Estimates for ideal, clean interfaces

| crystal | functional | remark | work of separation W$_{sep}$ [J m-2] |
|---|---|---|---|
| NiMnSb (111) [F4̄3m] on top of BaSnF₆ (112̄0) [R3̄] | ML-predicted r²SCAN+rVV10 | this method failed a lab check: work of separation | 1.45 |
| Th(100) with a TiC(100) overlayer | ML-predicted r²SCAN+rVV10 | - | 2.87 |
| RbI(100) with a ThN(111) overlayer | ML-predicted r²SCAN+rVV10 | this method failed a lab check: work of separation | 0.39 |
| hexagonal GaN(10-10) with an YIr$_2$(100) overlayer | ML-predicted r²SCAN+rVV10 | this method failed a lab check: work of separation | 2.86 |
| Ta$_2$Si(101) with a W$_2$C(010) overlayer | ML-predicted r²SCAN+rVV10 | - | 5.2 |
| Pt(111) with a NbIr$_3$(111) overlayer | ML-predicted r²SCAN+rVV10 | - | 5.38 |
| Pd$_2$B(101) with a TiAl$_3$(112) overlayer | ML-predicted r²SCAN+rVV10 | - | 3.58 |
| SiO$_2$(101) [P4$_1$2$_1$2] with an YZn(100) overlayer | ML-predicted r²SCAN+rVV10 | this method failed a lab check: work of separation | 3.03 |
| Ama2 Sr2SnS4(100) on Pm-3m TlCl(110) | ML-predicted r²SCAN+rVV10 | - | 0.5 |
| TiB$_2$(10-11) with a ZrN(100) overlayer | ML-predicted r²SCAN+rVV10 | - | 2.27 |
| Ta$_3$B$_2$(100) with a PtTe(0001) overlayer | ML-predicted r²SCAN+rVV10 | - | 2.05 |
| CsAu(110) with an Ag$_2$F(01-11) overlayer | ML-predicted r²SCAN+rVV10 | this method failed a lab check: work of separation | 0.86 |